| compound | space group | theory | volume-normalised absorption cross-section of a small spherical particle in water over 700–1350 nm [μm²/μm³] |
|---|---|---|---|
| YAuIn2 | Cmcm | ML-r2SCAN meta-GGA | 4.1 |
| V2Zr5 | R-3m | ML-r2SCAN meta-GGA | 4.6 |
| La2P | P-62m | ML-r2SCAN meta-GGA | 5.9 |
| Ba6PdP2N | I-4 | ML-r2SCAN meta-GGA | 4.2 |
| Pd2TaSn | P4/mmm | ML-r2SCAN meta-GGA | 5.6 |
| La6GeN3P2 | P-62m | ML-r2SCAN+rVV10 | 7.1 |
| Ga5Sn4Pt5 | P2_13 | ML-r2SCAN meta-GGA | 4.4 |
| CeAgZn14 | Amm2 | ML-r2SCAN meta-GGA | 2.7 |
| CaYbAl2Rh12 | C2/m | ML-r2SCAN meta-GGA | 2.8 |
| In5AsGe3 | P6_3/mcm | ML-r2SCAN meta-GGA | 2.3 |
| Ba38Ga7Ag19Rh3 | P-6m2 | ML-r2SCAN meta-GGA | 7.6 |
| Cu4Si | Imma | ML-r2SCAN meta-GGA | 4.1 |
| Nb5Ru6Ir | Immm | ML-r2SCAN meta-GGA | 2.9 |
| Au5Zn5In2 | P42/nmc | ML-r2SCAN meta-GGA | 2.0 |
| Sc6AsCu5 | Cmmm | ML-r2SCAN meta-GGA | 10 |
| Sc2HfAg | P4/mmm | ML-r2SCAN meta-GGA | 5.5 |
| Y2Mn4GaAs3 | P-4m2 | ML-r2SCAN meta-GGA | 6.1 |
| GeCu3Pd4 | P4/mmm | ML-r2SCAN meta-GGA | 4.5 |
| BaPdZn2In | P4/mmm | ML-r2SCAN meta-GGA | 5.7 |
| Sc5Al7 | C2/m | ML-r2SCAN meta-GGA | 5.2 |
| FePtZn2 | P4/mmm | ML-r2SCAN meta-GGA | 4.8 |
| Tl2AsSe | P4/mmm | ML-r2SCAN+rVV10 | 8.2 |
| Ca3In2Ge3 | Cmcm | ML-r2SCAN meta-GGA | 4.4 |
| Mg20Zn8Ga12Ni10Pd15 | Imm2 | ML-r2SCAN meta-GGA | 4.3 |